Surrogate-model predictions

When a complex of P at the Ge position and the Si self-interstitial in zinc-blende SiGe (ordered alloy) is calculated with surrogate hybrid DFT (HSE06), the association energy (neutral defects, energy cost of separating the pair) is 0.83 eV.

We ran estimated hybrid DFT (HSE06) on a complex of a substitutional N dopant and the Si self-interstitial in diamond cubic Si (Fd3̄m) and found that its association energy (EF at the VBM, energy cost of separating the pair) is 2.43 eV.